Within ML-r²SCAN+U shifted to the HSE06 gap, TiMnWO6 (space group No. 102) is found to have a Δn(589 nm) of 0.19.
Within ML-r²SCAN+rVV10 shifted to the HSE06 gap, C13H16N2O4 (space group No. 2) is found to have a Δn(589 nm) of 0.5.
Within ML-r²SCAN shifted to the HSE06 gap, HfGeH4C4O12 (space group No. 2) is found to have a Δn(589 nm) of 0.16.
Within ML-r²SCAN+rVV10 shifted to the HSE06 gap, Co8TcH24IrN6F8 (space group No. 148) is found to have a Δn(589 nm) of 0.023.
K3WO3N (space group No. 146) was studied in ML-r²SCAN shifted to the HSE06 gap, where its Δn(589 nm) equals 0.06.
CsSrVSe4 (space group No. 11) was studied in ML-r²SCAN+rVV10 shifted to the HSE06 gap, where its Δn(589 nm) equals 0.3.
Tl2MnGeBr6 (space group No. 148) was studied in ML-r²SCAN+U+rVV10 shifted to the HSE06 gap, where its Δn(589 nm) equals 0.05.
strontium selenite (SrSeO3) (space group No. 62) was studied in ML-r²SCAN shifted to the HSE06 gap, where its Δn(589 nm) equals 0.12.
rubidium fluosilicate (Rb2SiF6) (space group No. 69) was studied in ML-r²SCAN+rVV10 shifted to the HSE06 gap, where its Δn(589 nm) equals 0.005.
KNaNb6PbCl21 (space group C2/c) was studied in ML-r²SCAN shifted to the HSE06 gap, where its Δn(589 nm) equals 0.21.
LiCu2O2 (space group No. 62) was studied in ML-r²SCAN+U shifted to the HSE06 gap, where its Δn(589 nm) equals 0.5.
Mn2HfO4 (space group P1) was studied in ML-r²SCAN+U shifted to the HSE06 gap, where its Δn(589 nm) equals 0.03.
TmGaF6 (space group No. 182) was studied in ML-r²SCAN shifted to the HSE06 gap, where its Δn(589 nm) equals 0.007.
Within ML-r²SCAN shifted to the HSE06 gap, BaCa(SO4)2 (space group No. 164) is found to have a Δn(589 nm) of 0.019.
Within ML-r²SCAN+rVV10 shifted to the HSE06 gap, CaZn3Br8 (space group No. 166) is found to have a Δn(589 nm) of 0.05.
Ca8AuSb5 (space group No. 82) was studied in ML-r²SCAN+rVV10 shifted to the HSE06 gap, where its Δn(589 nm) equals 0.3.